Estimates, from a fitted model

ML-estimated high-frequency dielectric constant:
Cd3B2Se6 is 6.1
Sr3Bi2Se6 is 10.7
Cs2La2Mn3Sb2Se12 is 7.2
Sr2Zn(BrO)2 is 3.65
Al0.28In0.04Ga0.17B0.51N is 4.32
Cd0.94Zn0.06O is 5.2
Te0.52Se0.48 is 16.4
ZrBr4 is 3.77
LaMn0.97Rh0.03AsO is 8.2
K3EuZn2F10 is 2.08
Li3Si3N5 is 3.92
Be0.8Cd0.2Se is 5.7
GaO2Tl is 4.57
GeC is 7.3
Ir0.536Rh0.134Se2 is 15.2
La2Fe6W5O27 is 5.3
P63mc Al0.64In0.117Ga0.013B0.23N is 4.40
TeS is 11.4
Tl2K3P3O12 is 2.87
Fe2W2O7 is 5.8
Li3GeF7 is 1.90
Ga0.71In0.29N is 5.4
BaBi2S4 (Fd-3m, #227) is 9.1
Lu2Au5F21 is 2.52
SbN is 10.3
Er6Ti7O23 is 5.01
ZnSb2Se4 is 11.4
Ge3P2 is 17.3
EuBr2 is 3.29
Y3Ti2Cr3Se15 is 11.4
SiI2 is 5.5
Hf0.7In0.3O1.9 is 4.15